Machine-learning estimates, not calculations

crystal  method  remark  ideal work of separation (W<sub>sep</sub>) [J m-2]
cubic ScNiSb(110) on top of tetragonal CdSnAs<sub>2</sub>(101)  ML-estimated r2SCAN+rVV10  -  1.63
tetragonal CoGa<sub>3</sub>(100) on top of cubic CuI(110)  ML-estimated r2SCAN+rVV10  this method failed a lab check: work of separation  0.89
tetragonal TaNi<sub>2</sub>(001) on top of orthorhombic Zn<sub>2</sub>SnO<sub>4</sub>(001) [spinel (100)]  ML-estimated r2SCAN+rVV10  this method failed a lab check: work of separation  2.51
Pbca PdSe2(001) on P63mc KSnAs(10-10)  ML-estimated r2SCAN+rVV10  -  0.67
hexagonal CdS(10-10) on top of rhombohedral CrI<sub>3</sub>(0001)  ML-estimated r2SCAN+rVV10  -  0.25
cubic TiTc(111) on top of cubic Mo(100)  ML-estimated r2SCAN+rVV10  -  5.65
cubic LaSb(100) on top of tetragonal Hf<sub>2</sub>Si(001)  ML-estimated r2SCAN+rVV10  -  2.21
tetragonal Ta<sub>2</sub>Si(101) on top of W(111) [Im-3m]  ML-estimated r2SCAN+rVV10  -  5.13